Surrogate-model predictions

Formula & Functional & Remark & Interfacial work of separation [J m-2] \\
\hline
P-62m TaN(11-20) covered by Pm-3m NbO(100) & ML-estimated r2SCAN+rVV10 & - & 5.1 \\
P6$_{3}$/mmc BN(0001) covered by Pm-3m VTc(111) & ML-estimated r2SCAN+rVV10 & this method failed a lab check: work of separation & 0.65 \\